{"compound": "Sc3Ni7Au2", "space_group": "R-3m", "method": "ML-r2SCAN", "remark": "probably metallic, and in good metals electrons carry most of the heat", "minimal lattice thermal conductivity (k_min) [W/(m·K)]": 0.98}
{"compound": "Rh₅In₄Se", "space_group": "P4/mmm", "method": "ML-r2SCAN", "633 nm reflectance [%]": 52.2}
{"compound": "Ag₄TiSe₄", "space_group": "I-42m", "system": "at a temperature of 300 K", "method": "ML-r2SCAN", "four-phonon scattering as a percentage of all scattering of heat-carrying phonons": 38.8}
{"compound": "Sm₂SrAl₂P₂", "space_group": "Immm", "method": "ML-r2SCAN", "volume-normalised absorption cross-section of a small spherical particle in water over 700–1350 nm [μm²/μm³]": 7.62}